A fitted model's guesses for materials that may not exist (not simulated directly)

When YSc4In15 (P4/mmm) is calculated with ML-r²SCAN, the interband part of Im ε(ω) at a photon energy of 0.5 eV is 51.
When CaGa3Sn7Rh3 (Pm-3m) is calculated with ML-r²SCAN, the interband part of Im ε(ω) at a photon energy of 5 eV is 7.91.
When VCu2PO7 (P-1) is calculated with ML-r²SCAN, the highest spin moment in any atom-centred sphere is 0.69 μ_B.
When Li2CaSiO4 (I-42m) (T = 300 K) is calculated with ML-r²SCAN, the median relaxation time τ of the heat carriers is 3.61 ps.
We ran ML-r2SCAN with HSE06 band edges on ZrZn on SiGe(110) (remark: this method failed a lab check) and found that its p-type Schottky barrier is 0.47 eV.
When Zr3RhPtAuMg3 (Immm) is calculated with ML-r²SCAN, the L* is 81.2.
We ran ML-r²SCAN on Zr2Rh2Ag2InTl (P-4m2) and found that its minimum unscreened plasma frequency is 3.61 eV.
We ran ML-HSE06 on a niobium-on-tungsten substitution (Nb_{W}) in ordered W0.5Mo0.5TeSe (P-6m2) (remark: further charges may be stable) and found that its acceptor level (0/-) below E_c is 0.97 eV.
We ran ML-r2SCAN+U on Mg3Nb2VO9 (P-3m1) and found that its theoretical density is 4.62 g/cm^3.
We ran ML-r²SCAN on CaZr2O5 (Cmcm) (T = 300 K) and found that its anharmonic linewidth/frequency (heat-capacity-weighted, %) is 2.72.
When Ba2Bi2O5(100) (P21/c) on top of MoSe2(0001) (P63/mmc), coincidence cell 2 is calculated with ML-r2SCAN+rVV10, the shortest film–substrate distance is 3.12 angstrom.
We ran ML-r2SCAN+U on Ba3Mg7V3Pb3O19 (R3) and found that its net magnetic moment μ is 0.010 μB/atom.